# Properties predicted by machine learning for materials that may not exist

tetragonal Gd2Cu4Bi3Te2O(103) slab (#139) by ML-r2SCAN meta-GGA => work function 4.04 eV
1L GaTe in contact with Ni (111) by ML-r2SCAN+rVV10 => energy per unit area to separate the interface into unrelaxed slabs 1.14 J/m2
Sr5Ti2N6 (P-1) by ML-r2SCAN meta-GGA => conduction-band effective mass 0.57 m0
ZnGa3ON3 (P-1) by ML-r2SCAN+rVV10 => conduction-band effective mass 0.205 m0